Estimates for ideal, clean interfaces

P63/mmc AlTi4N3(0001) on Pmc21 ScAlN2(100) [wurtzite (11-20)]
functional: surrogate r2SCAN+rVV10
remark: this method failed a lab check: work of separation
work of interfacial separation: 4.04 J m⁻²

kagome CoSn(0001)/orthorhombic YAlO3(110) interface
functional: surrogate r2SCAN+rVV10
remark: this method failed a lab check: work of separation
work of interfacial separation: 1.19 J m⁻²

hexagonal Ta5N6(0001)/orthorhombic Ru4Si3(010) interface
functional: surrogate r2SCAN+rVV10
work of interfacial separation: 3.16 J m⁻²

cubic Rb2Te(110)/tetragonal Ba2CaWO6(112) interface
functional: surrogate r2SCAN+rVV10
work of interfacial separation: 1.11 J m⁻²

cubic ErSb(100)/cubic RuAl(111) interface
functional: surrogate r2SCAN+rVV10
work of interfacial separation: 2.93 J m⁻²

cubic LaTe(100)/B2 TiTc(110) interface
functional: surrogate r2SCAN+rVV10
work of interfacial separation: 2.18 J m⁻²

tetragonal NbTe4(100)/tetragonal Ca4Sb2O(001) interface
functional: surrogate r2SCAN+rVV10
remark: this method failed a lab check: work of separation
work of interfacial separation: 0.49 J m⁻²

Bi(0001) on Nb2C(01−12) (anti-CdI2 structure)
functional: surrogate r2SCAN+rVV10
remark: this method has passed no lab check, and failed one on pairs that react
work of separation (WoS): 1.89 J m⁻²

tetragonal Pd4Se(100)/orthorhombic YFeO3(001) interface
functional: surrogate r2SCAN+rVV10
remark: this method failed a lab check: work of separation
work of interfacial separation: 1.88 J m⁻²

orthorhombic Mo2C(010)/B2 ErMg(110) interface
functional: surrogate r2SCAN+rVV10
work of interfacial separation: 3.68 J m⁻²

tetragonal Cu2HgSiTe4(001)/cubic CsPbBr3(100) interface
functional: surrogate r2SCAN+rVV10
work of interfacial separation: 0.41 J m⁻²

antifluorite Ir2P(100)/B2 YAg(100) interface
functional: surrogate r2SCAN+rVV10
work of interfacial separation: 4.83 J m⁻²

α-Al(111)/rhombohedral BaGeF6(11-20) interface
functional: surrogate r2SCAN+rVV10
remark: this method failed a lab check: work of separation
work of interfacial separation: 0.31 J m⁻²

tetragonal Zr2Ni(110)/rhombohedral CsICl2(01-12) interface
functional: surrogate r2SCAN+rVV10
remark: this method failed a lab check: work of separation
work of interfacial separation: 2.75 J m⁻²

β-TeO3(01-12)/ferroelectric orthorhombic ZrO2(110) interface
functional: surrogate r2SCAN+rVV10
work of interfacial separation: 1.75 J m⁻²

Fm-3m NiSi2(110) on Fm-3m Rh2P(110)
functional: surrogate r2SCAN+rVV10
work of interfacial separation: 3.45 J m⁻²

rock salt-structured LiCl(001)/Pd(001) interface
functional: surrogate r2SCAN+rVV10
remark: this method failed a lab check: a work of adhesion's change between two substrates
work of separation (WoS): 0.61 J m⁻²

hexagonal Tc(10-10)/cubic MgPd(111) interface
functional: surrogate r2SCAN+rVV10
work of interfacial separation: 3.31 J m⁻²

tetragonal BaSe3(101)/monoclinic Bi2O3(10-1) interface
functional: surrogate r2SCAN+rVV10
work of interfacial separation: 0.49 J m⁻²

Pnma NiGe(101) on Pnma Ni2Ge(100)
functional: surrogate r2SCAN+rVV10
work of interfacial separation: 3 J m⁻²

cubic AlSb(100)/rhombohedral RbIO3(11-20) interface
functional: surrogate r2SCAN+rVV10
work of interfacial separation: 1.14 J m⁻²

monoclinic Y2SiO5(11-1)/cubic Mg2Sn(111) interface
functional: surrogate r2SCAN+rVV10
work of interfacial separation: 1.08 J m⁻²

tetragonal CuAu(110)/monoclinic Ni3Sn4(20-1) interface
functional: surrogate r2SCAN+rVV10
work of interfacial separation: 2.23 J m⁻²

orthorhombic IrGe(011)/tetragonal ZrS(001) interface
functional: surrogate r2SCAN+rVV10
work of interfacial separation: 0.85 J m⁻²

cubic LaRu2(100)/orthorhombic Rh2O3(100) interface
functional: surrogate r2SCAN+rVV10
remark: this method failed a lab check: work of separation
work of interfacial separation: 3.74 J m⁻²

P4/nmm BaZrN2(001) on R-3m KNdS2(10-14)
functional: surrogate r2SCAN+rVV10
work of interfacial separation: 1.08 J m⁻²

hexagonal MgB2(10-11)/chalcopyrite CuInTe2(001) interface
functional: surrogate r2SCAN+rVV10
remark: this method failed a lab check: work of separation
work of interfacial separation: 1.27 J m⁻²

Fm-3m Ni(100) on Pnma YScO3(001)
functional: surrogate r2SCAN+rVV10
remark: this method failed a lab check: work of separation
work of interfacial separation: 1.85 J m⁻²

orthorhombic Sr3GeO(010)/SiO2(001) (P41212) interface
functional: surrogate r2SCAN+rVV10
work of interfacial separation: 3.17 J m⁻²

cubic CsAu(110)/hexagonal InGaO3(0001) interface
functional: surrogate r2SCAN+rVV10
work of interfacial separation: 0.65 J m⁻²

cubic CsPbCl3(100)/cubic RbF(100) interface
functional: surrogate r2SCAN+rVV10
work of interfacial separation: 0.4 J m⁻²

tetragonal PdHg(101)/TaN(11-20) (P-6m2) interface
functional: surrogate r2SCAN+rVV10
work of interfacial separation: 2.6 J m⁻²